formula & theory & remark & predicted optical band gap Eg from the Tauc plot [eV] \\
\hline
amorphous Zr71Ta24Al5 oxide & ML-r2SCAN with HSE06's shift & a learned potential made the glass; this method failed a lab check & 4.9 \\